| crystal | functional | remark | work per unit area to separate the interface into two free surfaces [J/m2] |
|---|---|---|---|
| NbSi$_{2}$(0001) [P6$_{2}$22]/Li$_{3}$As(0001) [P6$_{3}$/mmc] junction | ML-r2SCAN+rVV10 | this method failed a lab check | 1.18 |
| Fm-3m TiN(100) on P4/nmm LaOF(100) | ML-r2SCAN+rVV10 | this method failed a lab check | 0.88 |
| NaInSe$_{2}$(10$\bar{1}$4) [R$\bar{3}$m]/ZnSe(110) [F$\bar{4}$3m] junction | ML-r2SCAN+rVV10 | this method failed a lab check | 0.49 |
| IrSi(011) [Pnma]/NbN(10$\bar{1}$1) [P$\bar{6}$m2] junction | ML-r2SCAN+rVV10 | this method failed a lab check | 3.75 |